Task: estimate the ML-r²SCAN result for BaGaAlO<sub>4</sub> (P6<sub>3</sub>, hexagonal).
Answer: shear modulus μ 39.5 GPa

Task: estimate the ML-r²SCAN result for RuIrBe2GaMn (P4mm).
Answer: shear modulus μ 114 GPa

Task: estimate the ML-r2SCAN+U result for MnAs<sub>2</sub>O<sub>6</sub> (P-31m, trigonal).
Answer: shear modulus μ 77 GPa

Task: estimate the ML-r²SCAN result for BiZnF<sub>5</sub> (C2/c, monoclinic).
Answer: shear modulus μ 24.0 GPa

Task: estimate the ML-r2SCAN+rVV10 result for Ba6Ca6Ge4SbPO13 (P21).
Answer: shear modulus μ 37.3 GPa

Task: estimate the ML-r2SCAN+rVV10 result for SrCuInS<sub>3</sub> (Cmcm, orthorhombic).
Answer: shear modulus μ 29.8 GPa

Task: estimate the ML-r2SCAN+U result for Ga11O12 (P-1).
Answer: shear modulus μ 40.8 GPa

Q: What does ML-r²SCAN give for YbGaIr<sub>4</sub> (Cmcm, orthorhombic)?
A: The shear modulus μ is 78 GPa.

Task: estimate the ML-r²SCAN result for Sc3Rh2Ag (P4/mmm).
Answer: shear modulus μ 46.4 GPa

Task: estimate the ML-r2SCAN+rVV10 result for Li<sub>35</sub>ZrAt<sub>7</sub>Ir<sub>28</sub>F (R-3m, rhombohedral).
Answer: shear modulus μ 33.5 GPa

Q: What does ML-r²SCAN give for Li<sub>2</sub>MgTc<sub>2</sub>O<sub>6</sub> (P2<sub>1</sub>, monoclinic)?
A: The shear modulus μ is 68 GPa.

Q: What does ML-r²SCAN give for RhMn<sub>5</sub>Mg<sub>6</sub> (Cmmm, orthorhombic)?
A: The shear modulus μ is 40.1 GPa.

Q: What does ML-r2SCAN+rVV10 give for Pr<sub>2</sub>Cd<sub>3</sub>Sb<sub>4</sub> (Pnma, orthorhombic)?
A: The shear modulus μ is 28.2 GPa.

Task: estimate the ML-r²SCAN result for ZnGeTeO<sub>6</sub> (P-31c, trigonal).
Answer: shear modulus μ 66 GPa

Q: What does ML-r²SCAN give for La<sub>2</sub>Ni<sub>17</sub> (P6/mmm, hexagonal)?
A: The shear modulus μ is 73 GPa.

Task: estimate the ML-r2SCAN+rVV10 result for InSn<sub>2</sub>S<sub>3</sub> (Immm, orthorhombic).
Answer: shear modulus μ 25.1 GPa